| Compound | Functional | Valence offset (film less substrate) [eV] |
|---|---|---|
| F-43m YNiSb(100) on Cmc21 HfGeTe4(010), fit 2 | ML-r2SCAN+rVV10 with HSE06 band edges | 0.3 |
| BAs(110) (F4̄3m)/C(110) (Fd3̄m) interface | ML-r2SCAN+rVV10 with HSE06 band edges | 0.7 |
| SrZrO₃(110) (Pm3̄m)/LaAlO₃(112̄0) (R3̄c) interface, fit 2 | ML-r2SCAN+rVV10 with HSE06 band edges | -0.1 |
| Fm-3m YN(100) on P213 OsSi(100) | ML-r2SCAN+rVV10 with HSE06 band edges | -0.9 |